ML-HSE06 gives monoclinic calcium pyrotantalate(021) (C2/m, No. 12) (from the bulk band edges) an ionisation energy of 8.65 eV.
ML-r2SCAN gives orthorhombic Ba2ScBiO5(011) (Imma, No. 74) (from the bulk band edges) an ionisation energy of 3.19 eV.
ML-r2SCAN predicts that monoclinic In3SbS6(30-1) (P21/m, No. 11) (from the bulk band edges) has an ionisation energy of 6.40 eV.
ML-r2SCAN gives orthorhombic Na14Mg2S9(110) (Pmn21, No. 31) (from the bulk band edges) an ionisation energy of 4.16 eV.
ML-HSE06 gives triclinic Lu2Cu(RuO4)2(TeO3)2(010) (P-1, No. 2) (from the bulk band edges) an ionisation energy of 6.99 eV.
ML-r2SCAN+rVV10 predicts that orthorhombic K2LiAlP2(101) (Ibam, No. 72) (from the bulk band edges) has an ionisation energy of 3.70 eV.
ML-HSE06 gives monoclinic Ho4Zn4AsP3O4(20-1) (C2/m, No. 12) (from the bulk band edges) (remark: 4f levels left out) an ionisation energy of 4.31 eV.
ML-r2SCAN predicts that orthorhombic HfGeF8(110) (Pbcm, No. 57) (from the bulk band edges) has an ionisation energy of 11.25 eV.
ML-r2SCAN gives trigonal MgCaO2(01-12) (P3m1, No. 156) (from the bulk band edges) an ionisation energy of 4.76 eV.
ML-r2SCAN gives triclinic MgTa3Be3SbO14(2-13) (P-1, No. 2) (from the bulk band edges) an ionisation energy of 8.08 eV.
ML-HSE06 gives monoclinic strontium pyrophosphate(11-1) (C2/m, No. 12) (from the bulk band edges) an ionisation energy of 7.64 eV.
ML-r2SCAN+rVV10 predicts that orthorhombic germanium disulfide(010) (Ibam, No. 72) (from the bulk band edges) has an ionisation energy of 6.54 eV.